formula & space group & theory & F$_{vib}$(600 K) [meV per atom] \\
\hline
HfNi$_{6}$O$_{8}$ & Fm$\bar{3}$m & ML-r2SCAN+U & -50 \\
CuNiPb & P$\bar{6}$2m & ML-r2SCAN meta-GGA & -217 \\
CaRbF3 & R3m & ML-r2SCAN meta-GGA & -145 \\
HfPd3 & Pm-3m & ML-r2SCAN meta-GGA & -177 \\
F$_{6}$MnZn & R$\bar{3}$ & ML-r2SCAN+U & -67 \\
MoNp$_{2}$O$_{9}$Pb$_{3}$ & P$\bar{3}$m1 & ML-r2SCAN+U & -120 \\
CaCrIn$_{2}$O$_{6}$ & P1 & ML-r2SCAN+U & -49 \\
CaN$_{4}$Nb$_{4}$ & F222 & ML-r2SCAN+rVV10 & -46 \\
Al$_{2}$CoCu$_{21}$Fr$_{3}$ & P4/mmm & ML-r2SCAN meta-GGA & -180 \\
K$_{2}$O$_{11}$PdS$_{3}$ & P1 & ML-r2SCAN meta-GGA & -33 \\
HfInLa$_{2}$O$_{6}$ & P2$_{1}$/c & ML-r2SCAN meta-GGA & -94 \\
Cs2InF4 & Cmce & ML-r2SCAN meta-GGA & -188 \\